Neural-network predictions for known or invented materials:

ML-r²SCAN gives a neutral Se vacancy defect (v_Se) in Zr5Se6 (space group C2/m) (under selenium-rich conditions) a formation energy of 3.79 eV.
ML-r²SCAN predicts that a neutral O vacancy defect (v_O) in NaInW2O8 (space group P2/c) (under oxygen-rich conditions) has a formation energy of 4.76 eV.
ML-r²SCAN predicts that a neutral O vacancy defect (v_O) in BeO2 (space group Pa-3) (under oxygen-rich conditions) has a formation energy of 1.17 eV.
ML-r²SCAN predicts that a neutral Ag vacancy defect (v_Ag) in Ag5In3 (space group Cmmm) (under silver-rich conditions) has a formation energy of 0.15 eV.